Estimated by a model fitted to DFT

Mo at a site normally held by Hf immediately neighbouring one F atom in an interstitial position in monoclinic HfO2 was studied in surrogate HSE06 (remark: shallow levels aren't counted), where its transition level for 0/-1 relative to the VBM equals 3.54 eV.
Within ML-estimated HSE06, a complex of Zr substituting for Al and Y at a site normally held by Al at nearest-neighbour separation in α-Al2O3 (remark: shallow levels aren't counted) is found to have a -1/-2 thermodynamic level (from VBM) of 7.88 eV.
Within ML-predicted HSE06, the 1NN complex of a vacant N site with one Sb atom in place of a host Al atom in wurtzite AlN (remark: shallow levels aren't counted) is found to have a 0/-1 ionization level above the VBM of 4.31 eV.